Machine-learning estimates for real and hypothetical materials (not calculations).

Calculations on non-crystalline Te0.53Na0.3Al0.17O1.465 with ML-r2SCAN with HSE06's shift (remark: a learned potential made the glass; this method failed a lab check) yield a predicted Tauc gap of 3.78 eV.

With ML-r2SCAN with HSE06's shift, we obtain for non-crystalline Ge0.21Te0.2Se0.59 (remark: a learned potential made the glass; this method failed a lab check) a predicted Tauc gap of 1.31 eV.